Output of a DFT surrogate for real and hypothetical materials.

Sc₃HfO₆ (P1̄, No. 2)
functional: ML-PBEsol+U
static k value: 19.1

MgZr₂O₅ (Cmcm, No. 63)
functional: ML-r2SCAN
static k value: 13.6

ordered GaSb₀.₅P₀.₅ (P4̄m2, No. 115)
functional: ML-r2SCAN and r2SCAN+rVV10
static k value: 14.3

Ni₃SnO₅ (P3̄1m, No. 162)
functional: ML-r2SCAN, with HSE06's ε∞
static k value: 10.5

CaY₂Ag₂O₅ (Pmmn, No. 59)
functional: ML-r2SCAN
static k value: 12.1

Nb₂P₄O₁₅ (P2₁, No. 4)
functional: ML-r2SCAN
static k value: 8.1

Ba₂HgIrO₆ (Fm3̄m, No. 225)
functional: ML-r2SCAN
static k value: 31.4

Cs₂BeZn₃Hg₂Te₆ (P321, No. 150)
functional: ML-HSEsol
static k value: 11.5